compound	symmetry	system	theory	remark	result
Cs2TlCuO2 (cesium thallium copper oxide)	C2/c, #15	-	ML-r2SCAN+U	-	shear modulus of elasticity 7.3 GPa
AgCu2PSe4	I-42m, #121	Cr_{Cu}	ML-r2SCAN with HSE06 band edges	further charges may be stable	(+/0) thermodynamic transition level above the valence band edge 0.70 eV